Calculated results with some random noise added

According to approximate HSE, the complex formed by silicon substituting for hafnium and titanium substituting for hafnium in m-HfO2 (remark: the host may rearrange around Si_Hf–Ti_Hf(+2)) has a transition level above valence band (+2/+1) of 0.11 eV.
According to approximate HSE, the complex formed by lanthanum substituting for zirconium and yttrium substituting for zirconium in zircon (ZrSiO4) has a transition level above valence band (0/-1) of 0.48 eV.
At the approximate HSE level, the complex formed by beryllium substituting for gallium and a gallium monovacancy in wurtzite GaN (space group P63mc, no. 186) (remark: Be_Ga–v_Ga can rearrange into a lower defect) shows a transition level above valence band (-2/-3) of 2.22 eV.
At the approximate HSE level, the complex formed by nitrogen substituting for oxygen and an interstitial hydrogen atom in monoclinic ZrO2 (remark: N_O–H_i(+6) may not be converged; N_O–H_i(+5) may not be converged) shows a transition level above valence band (+6/+5) of 0.76 eV.